Estimates for ideal, clean interfaces

Fm-3m Cu(110) on P4/nmm LaOCl(001) / estimated r²SCAN+rVV10 (remark: this method failed a lab check: work of separation) / work of separation 0.52 J m-2
Fm-3m Rh2P(111) on R-3m KErS2(0001) / estimated r²SCAN+rVV10 (remark: this method failed a lab check: work of separation) / work of separation 0.51 J m-2
Fm-3m YSb(100) on P63/mmc Be(0001) / estimated r²SCAN+rVV10 / work of separation 1.39 J m-2
Fm-3m TbAs(100) on Pmmn Cu3Al(021) / estimated r²SCAN+rVV10 / work of separation 1.8 J m-2
P63/mmc AuSn(0001) on Pm-3m LuMg(100) / estimated r²SCAN+rVV10 / work of separation 3.87 J m-2
Fm-3m SrF2(110) on P4mm PbTiO3(210) / estimated r²SCAN+rVV10 / work of separation 1.04 J m-2
Fm-3m Na2Se(111) on Fm-3m Li3Sb(111) / estimated r²SCAN+rVV10 / work of separation 0.68 J m-2
film of La(001) on C-ended tungsten carbide-structured WC(0001) / estimated r²SCAN+rVV10 (remark: this method has passed no lab check, and failed one on pairs that react) / work of separation 5.26 J m-2
Pnma NiGe(011) on Pmc21 AlGaN2(010) [wurtzite (10-10)] / estimated r²SCAN+rVV10 (remark: this method failed a lab check: work of separation) / work of separation 1.56 J m-2
Im-3m Cr(110) on F-43m TiPtGe(110) / estimated r²SCAN+rVV10 (remark: this method failed a lab check: work of separation) / work of separation 4.02 J m-2
I4/mmm TiAl3(101) on R-3c TeO3(11-20) / estimated r²SCAN+rVV10 (remark: this method failed a lab check: work of separation) / work of separation 6.09 J m-2
I41/amd Mo2N(100) on P6/mmm YSi2(10-11) / estimated r²SCAN+rVV10 / work of separation 2.28 J m-2